{"compound": "a-Si0.114C0.795N0.091:H (12 at.% H, ρ = 2.920 g/cm³)", "method": "ML-r²SCAN+rVV10", "remark": "a learned potential made the glass", "formation energy per atom (E_form) [eV per atom]": 0.3}
{"compound": "tetragonal In2Ba4Te2Se5", "space_group": "P4/mbm", "system": "K replacing Ba", "method": "ML-DD-RSH-CAM", "remark": "further charges may be stable", "(-1/0) charge transition level above the VBM [eV]": 0.4}